Estimates only: a machine-learned model predicted what each named method would give, and no value below is a calculation or measurement. Some random noise has been added.

For the Li–Cu complex (Li(B)–Cu(i)) in zinc-blende BN, we find the ML-estimated HSE06 hybrid DFT binding energy (positive if they attract) (between neutral defects) to be 7.4 eV.
ML-estimated r2SCAN meta-GGA relaxed work of separation (cost per unit area of detaching the film, with the impurity on the more favourable face) for Pd(001) deposited over 0.94 ML of silicon on HfO₂(-111) (baddeleyite structure) (remark: not checked against measurements): 0.8 J/m^2.
For the Cu(111)/HfSiO₄(101) (zircon structure) junction incorporating a sheet density of 1.0e15 carbon atoms per cm² (remark: this method failed a lab check: a work of adhesion's change between two substrates), we find the ML-estimated r²SCAN+rVV10 film-substrate work of separation (including relaxation, with the impurity remaining on the surface where it is more stable) to be about 0.2 J/m^2.
The ML-estimated HSE06 hybrid DFT prediction for the binding energy (neutral pair from neutral constituents, positive if bound) of a Nb interstitial defect paired with a Se substitutional in Si-I is 1.05 eV.
Property: pair binding energy (energy released on pairing) for neutral pair from neutral constituents; system: the rhenium-platinum pair (Re(Si)–Ptᵢ) in Si-I; ML-estimated HSE06 hybrid DFT value: about 3.1 eV.
Checked the ML-estimated HSE06 hybrid DFT incremental binding energy (separate cluster and interstitial minus the combined complex, all neutral) for the defect in Ge made by adding an interstitial carbon atom to a single Te3V defect and got 1.2 eV.
With exchange and correlation described by ML-estimated HSE06 hybrid DFT, the overall binding energy for the Se3TeV complex in diamond-cubic Ge (Fd-3m) (remark: all defects neutral) is about 8.9 eV.
Question: For Au at an interstitial site adjacent to Mn at an interstitial site in diamond-cubic germanium (Fd-3m), what is the binding energy E_b for neutral pair from neutral constituents (energy cost of separating the pair) in ML-estimated HSE06 hybrid DFT? Answer: 1.10 eV.
We consider the complex formed by a substitutional Ag impurity at the Al site and a substitutional Te impurity at the O site (Ag(Al)–Te(O)) in alpha-Al2O3, for which the ML-estimated HSE06 hybrid DFT binding energy of the complex for neutral defects (> 0 is attractive) is about 2.64 eV.
Based on ML-estimated HSE06 hybrid DFT, the complex binding energy for neutral pair from neutral constituents (> 0 is attractive) for Zr(Ge)–As(Ge) in zinc-blende SiGe (an ordered alloy) is estimated at about 0.6 eV.
ML-estimated r²SCAN+rVV10 | Cu(001) on RuB₂(110) (ruthenium diboride structure) with chlorine at 4.6 atoms per nm² between them (remark: this method has passed no lab check, and failed one on pairs that react) | relaxed adhesion energy (work per area to split the interface, minimized over which surface keeps the impurity) | 1.15 J/m^2
The solute segregation energy (energy with the dopant at its preferred interface site less that with it in the semiconductor) for a single zinc atom replacing Si at the boundary between Si(001) and a film of Hf (hcp) (remark: an idealized interface), according to ML-estimated r2SCAN meta-GGA, is about -2.29 eV.
In ML-estimated r²SCAN+rVV10, the work of separation (relaxed, with the impurity staying on whichever surface gives the lower energy) associated with an interface holding hydrogen impurities at 6.4e14 cm⁻² between CuAu(101) and Ni₂Si(210) (Co2Si structure) (remark: this method has passed no lab check, and failed one on pairs that react) is 2.1 J/m^2.
This section concerns a Pdᵢ-Re_Ga pair in CuAu-I ordered In₀.₅Ga₀.₅As (P4̄m2, #115, ordered alloy phase), whose E_bind for neutral defects (positive = bound) in ML-estimated HSE06 hybrid DFT is about 0.7 eV.
Density functional theory with ML-estimated HSE06 hybrid DFT puts the pairing energy (neutral pair from neutral constituents, positive if bound) for the Bi–Se complex (Bi$_{\mathrm{Ge}}$–Se$_{\mathrm{Ge}}$) in diamond-cubic Ge (Fd$\bar{3}$m) at 1.0 eV.
Modelling the dopant-decorated vacancy BeTe2V in diamond-cubic Ge (Fd-3m) (remark: all defects neutral) with ML-estimated HSE06 hybrid DFT, one finds that the overall binding energy is 5.61 eV.
The entry for the Cr–O complex ($\mathrm{Cr_{i}}$–$\mathrm{O_{i}}$) in diamond cubic Si (Fd-3m) records the ML-estimated HSE06 hybrid DFT binding energy (positive if they attract) (between neutral defects) as 0.70 eV.
ML-estimated HSE06 hybrid DFT puts the neutral complex binding energy for 1L MoS₂ containing one calcium atom in place of a host Mo atom and zirconium on the Mo sublattice as nearest neighbours at about 0.6 eV.
